# Predictions of a model fitted to DFT for real and hypothetical materials

La-Pt-Ag compound La2Pt2Ag (space group C2/c, no. 15)
functional: ML-DFT-r2SCAN
ρλ along the most favorable axis: 21.9 ×10⁻¹⁶ Ω m²